Surrogate-model predictions

## 4H-carborundum, complex of a S atom occupying a Si lattice site and a Te atom occupying a Si lattice site
ML-estimated hybrid DFT (HSE06) results
binding energy (positive if they attract) (S_Si(+1) + Te_Si(0) → S_Si–Te_Si(+1)): 0.89 eV

## rutile SnO2 (space group P42/mnm), F on O's site next to interstitial vanadium (V, which isn't a vacancy)
ML-hybrid DFT (HSE06) results
remark: shallow levels aren't counted
transition level above valence band (+3/+2): 2 eV

## diamond cubic elemental silicon, complex of a substitutional Ga impurity and a substitutional Pd impurity
ML-estimated hybrid DFT (HSE06) results
binding energy (positive if they attract) (Ga_Si(-1) + Pd_Si(0) → Ga_Si–Pd_Si(-1)): 0.38 eV

## monoclinic ZrO2 (space group P21/c), Ba on Zr's site next to Sb on Zr's site
estimated hybrid DFT (HSE06) results
remark: shallow levels aren't counted
transition level below conduction band (-1/-3): 1.24 eV

## wurtzite GaN (space group P63mc), In on Ga's site next to a vacancy of Ga
ML-hybrid DFT (HSE06) results
remark: shallow levels aren't counted
transition level above valence band (-2/-3): 2.25 eV

## baddeleyite-type hafnium(IV) oxide, complex of a missing O atom and the Fe interstitial
ML-predicted hybrid DFT (HSE06) results
binding energy (positive if they attract) (Fermi level at the conduction band's bottom): 1.24 eV

## beta-gallium sesquioxide, complex of a C atom occupying a Ga lattice site and a Si atom occupying an O lattice site
surrogate hybrid DFT (HSE06) results
binding energy (positive if they attract) (Fermi level at the conduction band's bottom): 3.25 eV

## alpha-quartz silicon(IV) oxide, complex of a Cu atom occupying a Si lattice site and a Li atom occupying a Si lattice site
estimated hybrid DFT (HSE06) results
binding energy (positive if they attract) (between neutral defects): 3.33 eV

## HfZrO4 (space group Pc), Ba on Hf's site next to a vacancy of O, an ordered alloy
ML-estimated hybrid DFT (HSE06) results
binding energy (positive if they attract) (Ba_Hf(-2) + v_O(+2) → Ba_Hf–v_O(0)): 2.28 eV

## theta-aluminum(III) oxide, complex of a Hf atom occupying an Al lattice site and a Sn atom occupying an Al lattice site
estimated hybrid DFT (HSE06) results
binding energy (positive if they attract) (Hf_Al(0) + Sn_Al(-1) → Hf_Al–Sn_Al(-1)): 0.9 eV

## InGaZnO4 (space group P2/m), Ta on Zn's site next to a vacancy of O, an ordered alloy
estimated hybrid DFT (HSE06) results
binding energy (positive if they attract) (Ta_Zn(+3) + v_O(0) → Ta_Zn–v_O(+3)): 0.12 eV

## α-quartz germanium(IV) oxide (space group P3_121), diffusion of the C_O-v_O complex, neutral charge state
ML-hybrid DFT (HSE06) results
migration barrier: 3.17 eV

## cubic Sc2O3 (space group Ia-3), In on Sc's site next to Y on Sc's site
estimated hybrid DFT (HSE06) results
remark: shallow levels aren't counted
transition level below conduction band (+1/0): 5.39 eV

## 2H-aluminium nitride, complex of a C atom occupying a N lattice site and the Li interstitial
estimated hybrid DFT (HSE06) results
binding energy (positive if they attract) (C_N(-1) + Li_i(+1) → C_N–Li_i(0)): 0.98 eV

## Ge (space group Fd-3m), Sr migration by the interstitial mechanism, diamond-cubic, charge +2
ML-estimated hybrid DFT (HSE06) results
migration barrier: 1.49 eV

## diamond (carbon), complex of a substitutional B impurity and a substitutional K impurity
surrogate hybrid DFT (HSE06) results
remark: shallow levels aren't counted
transition level below conduction band (+1/0): 3.69 eV

## zinc-blende InP (space group F-43m), vacancy of P next to interstitial Be
surrogate hybrid DFT (HSE06) results
binding energy (positive if they attract) (v_P(-1) + Be_i(+2) → v_P–Be_i(+1)): 1.68 eV

## β-trisilicon tetranitride (space group P6_3/m), interstitial C (C_i) diffusion, neutral charge state
ML-predicted DFT (r2SCAN) results
migration barrier: 1.11 eV

## fcc elemental rhodium (space group Fm-3m), interstitial F (F_i) diffusion
ML-estimated DFT (r2SCAN) results
migration barrier: 0.72 eV

## Si2N2O (space group Cmc21), As migration by the interstitial mechanism, orthorhombic, charge +3
ML-estimated DFT (r2SCAN) results
migration barrier: 1 eV

## wurtzite zinc monoxide, complex of a S atom occupying an O lattice site and a Zn-on-O antisite defect
surrogate hybrid DFT (HSE06) results
remark: shallow levels aren't counted
transition level above valence band (+2/+1): 1.87 eV

## bixbyite In2O3 (space group Ia-3), Na on In's site next to Zn on In's site
surrogate hybrid DFT (HSE06) results
binding energy (positive if they attract) (Na_In(0) + Zn_In(+1) → Na_In–Zn_In(+1)): 1.31 eV

## HfSiO4 (hafnium(IV) silicate) (space group I4_1/amd), complex of a W atom occupying a Hf lattice site and an Y atom occupying a Hf lattice site
surrogate hybrid DFT (HSE06) results
binding energy (positive if they attract) (between neutral defects): 3.65 eV